Estimates, from a fitted model

# ML-estimated formation enthalpy [eV/atom]; ML-estimated total thermal conductivity [W/(m K)]; ML-estimated hardness [GPa]
P2_1/c Zn1.6Mn1.4As2O8: -1.77 2.69 4.2
PbBr2O6: -0.26 1.58 1.9
Zn0.96Ca0.04O: -1.85 14.6 4.7
W0.9Mo0.1N0.94: -0.31 25.5 22
Cd3N2: 0.25 6.5 3.7
In2Ir6O18W3: -1.37 4.70 11
Ca2Ir2Sc4Bi2O15: -2.56 2.13 8
MgPt: -0.80 175 3.4
Y0.95Sc0.05H1.92: -0.78 37.3 3.7
Ti0.94Nb0.06O0.0021: -0.03 13.5 2.5
BiRh2O4(OH): -1.09 3.36 7.4
K3Hg2: -0.19 7.9 0.48
Na2Ru2O5: -1.46 4.84 7.2
GdS0.957Mo0.05O0.015: -2.22 11.0 4.6
NaMnO4: -1.36 2.72 1.6
CsHoP4O12: -2.79 1.80 4.9
Na5Pt2F13: -2.31 1.60 1.9
R-3m Cs4HgSb2Cl12: -1.55 0.344 0.77
HCdN: 0.05 7.5 3.3
Pca21 KTl2IO2: -1.01 0.60 1.1
CaC2O4: -2.03 3.79 3.1
Li3Ga13: -0.18 42.6 3.6
Eu5In3: -0.54 1.30 1.1
Na2Pb6O13: -1.09 2.31 3.6